Rough figures, taken from calculations and perturbed at random

Within approximate HSE06, the Y_Hf–V_O complex in m-HfO2 is found to have a transition level above valence band (+1/0) of 4.09 eV.